compound & space group & case & theory & remark & result \\
\hline
amorphous Ti77B14Ga4W5 & - & - & ML-DFT (r2SCAN) & a learned potential made the glass & density 5.41 g/cm³ \\
monoclinic CaCo$_{3}$As$_{2}$ & C2/m, #12 & - & ML-DFT (r2SCAN) & - & estimated band gap 0.00 eV \\
CsNaLi6Si2O8 & C2/m & (001) surface, from the bulk band edges & ML-hybrid DFT (HSE06) & - & ionization potential 4.88 eV \\
TiNiPb & F-43m & - & ML-DFT (r2SCAN) & - & energy of formation -0.30 eV per atom \\